Approximate values: calculated results with some random noise added.

Applied to a Σ13(510) GB in molybdenum with a substitutional sulfur solute at the expanded site, approximate r2SCAN (VASP, on a learned potential's structure, coarse mesh, grain ang: 14, relaxed ang: 10) gives the segregation energy per defect as about -1.38 eV.
For a Σ = 19 (331) grain boundary in Ir with P inserted into cavity 1, the segregation energy per defect at the approximate r2SCAN (VASP, on a learned potential's structure, cutoff ev: 450, mesh ang: 32) level of theory is about -1.9 eV.
System: C on N's site next to interstitial F in wurtzite GaN (P63mc) (remark: C_N–F_i can rearrange into a lower defect; F_i can rearrange into a lower defect); functional: approximate HSE; binding energy (positive if they attract) (between neutral defects): 2.19 eV.
The approximate HSE06+SOC number for the hole barrier from the first layer into the second of Si0.4375Ge0.5Sn0.0625/Si on Si0.75Ge0.25(001) is about 0.72 eV.
Method: approximate HSE; property: segregation energy (from the interior of InP); structure: S in place of As or P at the interface of In0.5Al0.5As on InP(001) (1.43×10¹⁴ per cm²); value: about 0.01 eV.
In approximate r²SCAN, the upper bound on the migration barrier (in all three dimensions) associated with migration of the Sn_{Al}–V_{Al} pair in Al2O3 (R-3c, corundum, -2 charge state) (remark: 1 of the search's elastic bands or relaxations gave no result, which could hide a lower path) is 2.7 eV.
Going by approximate r²SCAN, the segregation energy (from the interior of In0.5Al0.5P) for substitutional Zn on the Al, Ga or In site at the In0.5Al0.5P/In0.5Ga0.5P(001) heterointerface (1.55 x 10^14 cm^-2) should be -0.17 eV.
